Machine-learning estimates, not calculations

estimated r2SCAN+rVV10 run on hexagonal Ru(10-10)/cubic ZrIr3(110) finished: work of separation (WoS) = 5.2 J m⁻²
estimated r2SCAN+rVV10 run on Na(110) on TiO2(110) (brookite structure) (remark: this method failed a lab check: a work of adhesion's change between two substrates) finished: interfacial cleavage energy = 1.37 J m⁻²
estimated r2SCAN+rVV10 run on CsCl-type VTc(110)/β-ThCl4(100) (remark: this method failed a lab check: work of separation) finished: work of separation (WoS) = 0.48 J m⁻²
estimated r2SCAN+rVV10 run on interface between Ta(110) and VC(001) (remark: this method has passed no lab check, and failed one on pairs that react) finished: interfacial cleavage energy = 4.62 J m⁻²
estimated r2SCAN+rVV10 run on orthorhombic MoP2(010)/FeB-type ZrGe(001) finished: work of separation (WoS) = 1.72 J m⁻²
estimated r2SCAN+rVV10 run on P6/mmm AlB2(0001) on F-43m YNiBi(110) (remark: this method failed a lab check: work of separation) finished: work of separation (WoS) = 2.19 J m⁻²
estimated r2SCAN+rVV10 run on MgCu2-type NdPt2(110)/H-phase Ti2AlN(0001) finished: work of separation (WoS) = 4.26 J m⁻²
estimated r2SCAN+rVV10 run on tetragonal MoSi2(001)/NaCl-type TbN(100) (remark: this method failed a lab check: work of separation) finished: work of separation (WoS) = 1.86 J m⁻²
estimated r2SCAN+rVV10 run on Pnnm Pd2B(101) on P-3m1 Ni2In3(10-10) finished: work of separation (WoS) = 2.69 J m⁻²
estimated r2SCAN+rVV10 run on Fddd Ag2SO4(001) on P-3m1 Pd3P2S8(0001) finished: work of separation (WoS) = 0.33 J m⁻²
estimated r2SCAN+rVV10 run on tetragonal Zr2Si(101)/rhombohedral MgAl2Se4(0001) (remark: this method failed a lab check: work of separation) finished: work of separation (WoS) = 0.73 J m⁻²
estimated r2SCAN+rVV10 run on Fm-3m Cu(100) on R-3m Ba2PCl(10-14) (remark: this method failed a lab check: work of separation) finished: work of separation (WoS) = 1.3 J m⁻²